Al5La3O12 (space group P21/m) | ML-r²SCAN+U (remark: without LO-TO splitting) | highest Γ-point phonon frequency 862 cm⁻¹
Pd3CuZn4 (space group P4/mmm) | ML-r2SCAN meta-GGA | bulk modulus B0 152 GPa
AgScZn2O8·2H2O (space group P-1), (100) surface, from the bulk band edges | ML-HSE06 hybrid DFT | ionization energy 7.37 eV
Cu2Zn3O4 (space group P-3m1) | ML-r2SCAN meta-GGA | ħω_p 1.60 eV
I41/amd Zr9S2(101) on Pnma GeS(100) | ML-r²SCAN+rVV10 with HSE06 band edges (remark: this method failed a lab check) | n-type SBH 0.67 eV
Ca3Ru/zirconia gate stack | ML-r2SCAN meta-GGA (remark: a learned potential made the glass; this method failed a lab check) | WF_eff 3.55 eV
Ba5CaSr2 (space group Amm2) | ML-HSE06 hybrid DFT | estimated energy gap 0.00 eV
BGaK2O4 (space group I-4) | ML-r2SCAN meta-GGA | bulk modulus B0 97 GPa
Nb15.8La11.1Al6.7O66.3 glass | ML-r²SCAN+rVV10 (remark: a learned potential made the glass) | formation energy per atom -3.27 eV atom⁻¹
NaBa2La2AsS4 (space group C2/m), (110) surface | ML-r2SCAN meta-GGA | ionization energy 3.71 eV
RbCa2Nb3O10 (space group P4/mmm), (001) surface | ML-r2SCAN meta-GGA | ionization energy 4.79 eV
germanium-tellurium-sulfur glass (7 at.% Ge, 47 at.% Te and 46 at.% S) | ML-r²SCAN+rVV10 (remark: a learned potential made the glass) | formation energy per atom 0.06 eV atom⁻¹